Estimates, from a fitted model

For each compound: ML-estimated E_g [electron-volts]; ML-estimated bulk modulus B [gigapascals]; ML-estimated volume per atom [Å³/atom]
Ca5B3HO9: 6.3 87 11.85
Li2Al2SiSe6: 3.6 32.4 23.4
Ge0.2Sr0.8Sb4Te7: 0.41 36.1 32.3
LiTe2: 0.79 26.6 27.0
Na2Ga2Se6Si: 2.9 25.9 25.9
InO6Sb0.3V0.7Sr2: 3.0 131 13.31
Sm4S3O4: 2.6 101 17.92
ClH6InO4: 5.1 28.7 10.70
Li0.24Y0.76TiO3: 3.4 167 11.40
As0.7Cr1.3Se3: 0.75 42.1 21.4
rhombohedral Rb2Cd0.96Zn0.04Se2O6 (R-3m): 4.8 40.9 17.01
Bi6SeCl5: 0.64 32.4 29.9
Fe2BaTe4: 0.21 24.0 29.4
V2.95P0.05As2O9: 1.0 38.4 12.70
ZnAl1.25Ga0.75O4: 5.7 200 9.83
Cs4Tl9Sb4S12: 2.0 15.9 31.2
FeBi0.05As0.95Se: 0.23 114 16.11
K2Si2Hg3S8: 2.9 25.4 25.1
orthorhombic CaBiBr0.99Cl0.01O2 (Cmcm): 3.5 45.5 20.0
Bi0.86Sb1.14Te1.36Se1.64: 0.24 44.8 29.8
Sr2MgSi2N0.08O6.92: 6.9 104 13.91
ZnBa2Ge2S7: 3.3 42.0 26.0
vacancy-ordered double perovskite RhCs2Cl6: 2.1 11.2 29.5
SnSe3: 1.1 27.1 26.1